LaAsS3 (space group P21/c, No. 14)
functional: ML-r2SCAN+SOC
k-linear spin-splitting coefficient of the valence band: 0.0000 eV Å

Rh2Se2IBr (space group Cm, No. 8)
functional: ML-r2SCAN+SOC
k-linear spin-splitting coefficient of the valence band: 0.2172 eV Å

Sr2Sb2O2Te3 (space group P3, No. 143)
functional: ML-r2SCAN+SOC
k-linear spin-splitting coefficient of the valence band: 0.5973 eV Å

Rb2EuAtBrCl2 (space group I4mm, No. 107)
functional: ML-r2SCAN+SOC
k-linear spin-splitting coefficient of the valence band: 0.1052 eV Å

Ba2Se2IF (space group P4/mnc)
functional: ML-r2SCAN+SOC
k-linear spin-splitting coefficient of the valence band: 0.0000 eV Å

Ag2InTlTe4 (space group I-4)
functional: ML-r2SCAN+SOC
k-linear spin-splitting coefficient of the valence band: 0.3431 eV Å

Ag2ZnGeTeS3 (space group Cm, No. 8)
functional: ML-r2SCAN+SOC
k-linear spin-splitting coefficient of the valence band: 0.4597 eV Å

GaSeI (space group I41/a)
functional: ML-r2SCAN+SOC
k-linear spin-splitting coefficient of the valence band: 0.0000 eV Å